Neural-network predictions for possibly hypothetical materials (not calculations):

When Cr₃Cu₂As₃S₁₀ (space group P2₁, #4) is calculated with ML-r2SCAN+rVV10, the energy gain of the FM state over the most stable alternative spin configuration is -2 meV per magnetic atom.
We ran ML-DFT-r2SCAN on Sc2TaMoGe2 (space group P-4m2) and found that its avg. Im ε_inter for λ from 800 to 2500 nm is 28.6.
When NaBi₂SbO₆ (space group R3, #146) (at 300 K) is calculated with ML-DFT-r2SCAN, the coherence contribution to lattice thermal conductivity in percent is 23.2.
When CaMg₆Hf(BO₃)₆ (space group P1̄, #2) is calculated with ML-DFT-r2SCAN, the transverse acoustic velocity is 4.18 km/s.
We ran ML-DFT-r2SCAN on Ca₂MgIn₆ (space group C2/m, #12) and found that its longitudinal sound velocity vL is 3.37 km/s.
When LaYNiO₃F₂ (space group P1̄, #2) is calculated with ML-r2SCAN+U, the energy offset of the next same-spin conduction band is 0.10 eV.
We ran ML-DFT-r2SCAN on Sc₂Nb₃Zn₄ (space group P2₁/c, #14) and found that its imaginary dielectric function ε2 (interband only) at 1.25 eV is 35.5.
We ran ML-r2SCAN+rVV10 on P-3m1 MgCl2(0001) on P2/c InTaO4(010) and found that its interface dipole (ID) is -0.39 eV.
We ran ML-DFT-r2SCAN on RhAuSn (space group F4̄3m, #216) and found that its Q_LSP (−ε′/ε″) at 633 nm is 0.35.
We ran ML-DFT-r2SCAN on BaRh₁₂C₆ (space group R3̄m, #166) and found that its imaginary dielectric function ε2 (interband only) at 2 eV is 21.9.
When CaBiAgTe₃ (space group P2₁/m, #11) is calculated with ML-r2SCAN+rVV10 and r2SCAN, the frequency of the highest polar LO mode is 184 cm-1.
We ran ML-r2SCAN+rVV10 on Ta₅₀Si₃₂S₁₈ glass (at.%) (remark: a learned potential made the glass) and found that its average bond distance is 2.741 Å.
We ran ML-r2SCAN+rVV10 on CaLaAgTe3 (space group P21/m) and found that its predicted band-gap deformation potential dE_g/d ln V is 2.15 eV.
We ran ML-DFT-r2SCAN on TiTaRh (space group Cmcm) and found that its σ_abs/V for a small spherical nanoparticle in water at λ = 700–1350 nm is 3.73 μm²/μm³.
When Sr₂CuRuO₆ (space group P4/mbm, #127) is calculated with ML-DFT-r2SCAN, the imaginary dielectric function ε2 (interband only) at 1.5 eV is 8.8.
We ran ML-r2SCAN+rVV10 on MgSr3At8 (space group R-3m) and found that its density-of-states mass md* for holes is 1.49 mₑ.